Machine-learning estimates, not calculations

Calculations on LaMg(100)/Ru(0001) with estimated r²SCAN+rVV10 yield a separation work of 3.34 J/m². With estimated r²SCAN+rVV10, we obtain for IrO<sub>2</sub>(100)/Xe(100) (remark: this method failed a lab check: work of separation) a separation work of 0.27 J/m². With estimated r²SCAN+rVV10, we obtain for a film of Ir(111) on Si-terminated Mo<sub>5</sub>Si<sub>3</sub>(110) (remark: this method has passed no lab check, and failed one on pairs that react) an ideal work of separation (W<sub>sep</sub>) of 4.28 J/m². With estimated r²SCAN+rVV10, we obtain for Cs<sub>2</sub>TeBr<sub>6</sub>(100)/Cu<sub>2</sub>ZnSnS<sub>4</sub>(001) a separation work of 0.34 J/m². Calculations on Nb(100)/ZnSiN<sub>2</sub>(100) with estimated r²SCAN+rVV10 (remark: this method failed a lab check: work of separation) yield a separation work of 2.9 J/m². Calculations on In(001)/ZrSi<sub>2</sub>(001) with estimated r²SCAN+rVV10 yield a separation work of 1.47 J/m². Calculations on InTe(110)/PtCoO<sub>2</sub>(01-12) with estimated r²SCAN+rVV10 yield a separation work of 1.31 J/m². With estimated r²SCAN+rVV10, we obtain for Ru(0001)/CuGaS<sub>2</sub>(110) (remark: this method failed a lab check: work of separation) a separation work of 2.28 J/m². With estimated r²SCAN+rVV10, we obtain for YP(100)/TmAu(100) a separation work of 1.84 J/m². With estimated r²SCAN+rVV10, we obtain for Ta(110)/RuGe(100) (remark: this method failed a lab check: work of separation) a separation work of 4.47 J/m². Calculations on CuAu(101) on PbF2(111) (fluorite structure) with estimated r²SCAN+rVV10 (remark: this method failed a lab check: a work of adhesion's change between two substrates) yield an ideal work of separation (W<sub>sep</sub>) of 0.66 J/m². With estimated r²SCAN+rVV10, we obtain for ZrGe<sub>2</sub>(021)/LaRh<sub>2</sub>(110) a separation work of 3.08 J/m². With estimated r²SCAN+rVV10, we obtain for CoPt(100)/CuMnAs(100) a separation work of 3.57 J/m². Calculations on the P3̄m1 PdTe₂(0001)/Fm3̄m Tl₂PtCl₆(111) interface with estimated r²SCAN+rVV10 (remark: this method failed a lab check: work of separation) yield a separation work of 0.36 J/m². With estimated r²SCAN+rVV10, we obtain for Ru(10-11)/AcH<sub>2</sub>(111) a separation work of 2.95 J/m². With estimated r²SCAN+rVV10, we obtain for YNi<sub>2</sub>(111)/Cs(111) a separation work of 0.76 J/m². With estimated r²SCAN+rVV10, we obtain for a film of Ba(110) on Hf-terminated HfB<sub>2</sub>(0001) (remark: this method has passed no lab check, and failed one on pairs that react) an ideal work of separation (W<sub>sep</sub>) of 1.8 J/m². With estimated r²SCAN+rVV10, we obtain for LiPd(10-10)/CeO<sub>2</sub>(111) (remark: this method failed a lab check: work of separation) a separation work of 1.5 J/m². Calculations on Cmcm CrB(111) on P42/ncm AuBr(001) with estimated r²SCAN+rVV10 (remark: this method failed a lab check: work of separation) yield a separation work of 0.49 J/m². Calculations on YIr<sub>2</sub>(111)/Re(10-10) with estimated r²SCAN+rVV10 yield a separation work of 4.62 J/m². With estimated r²SCAN+rVV10, we obtain for Ag<sub>2</sub>O(110)/La<sub>2</sub>O<sub>2</sub>S(01-11) a separation work of 1.36 J/m². With estimated r²SCAN+rVV10, we obtain for P-6m2 MoP(10-11) on R-3m CdCN2(01-12) (remark: this method failed a lab check: work of separation) a separation work of 1.36 J/m². With estimated r²SCAN+rVV10, we obtain for Pb(111)/CuAl<sub>2</sub>(101) a separation work of 1.4 J/m². Calculations on Ir<sub>3</sub>Ge<sub>7</sub>(110)/Cs(110) with estimated r²SCAN+rVV10 yield a separation work of 1.24 J/m².